Estimates from a network trained on simulations for real and hypothetical materials

* YScO3(100)/Pb2ZrTiO6(110) [perovskite (100)] junction: ML-r2SCAN+rVV10 (remark: this method failed a lab check) work per unit area to separate the interface into two free surfaces 2.05 J/m²
* glassy ZnSiWSnOx (Zn:Si:W:Sn = 46:28:16:10): ML-r2SCAN+rVV10 (remark: a learned potential made the glass) formation energy per atom -2.18 eV atom⁻¹
* ordered NiGa0.25Al0.75 (Pm): ML-r²SCAN modulus of rigidity 71 GPa
* Cu2CdSnSe2S2 (C2), Ni_i: an ML model of the study of a defect (r2SCAN, against HSE06's band edges) (remark: further charges may be stable) defect formation enthalpy at mid-gap E_F under the growth conditions most favourable to the defect 1.56 eV
* Sc4Ir3Ag (P4/mmm): ML-r²SCAN modulus of rigidity 63 GPa
* Y2Cu4AsSe3Br3 (Pca21): ML-r²SCAN modulus of rigidity 18.6 GPa
* Na2La2Al6Ge3O19 (I4/mmm): ML-r²SCAN ε_inf 3.31
* Zn2AsN3 (Cmc21), at 300 K: ML-r²SCAN lattice thermal conductivity without isotope scattering 39 W/m-K